Within ML-r2SCAN, SiO2/HfO2 (amorphous, oxide dipole layer with Li/Mg = 75/25) (remark: a learned potential made the glass; this method failed a lab check; the HfO2 is largely crystalline) is found to have a threshold shift of -0.75 V.
Within ML-r2SCAN, amorphous SiO2/HfO2 with an oxide layer of 50% Mg and 50% Pa (remark: a learned potential made the glass; this method failed a lab check; the HfO2 is largely crystalline) is found to have a threshold shift of -0.19 V.
Within ML-r2SCAN, amorphous SiO2/HfO2 with an oxide layer of 75% Sr and 25% Zr (remark: a learned potential made the glass; this method failed a lab check; the HfO2 is largely crystalline) is found to have a threshold shift of -0.95 V.
a-SiO2/a-HfO2 (Y oxide layer) was studied in ML-r2SCAN (remark: a learned potential made the glass; this method failed a lab check; the HfO2 is largely crystalline), where its threshold shift equals -0.39 V.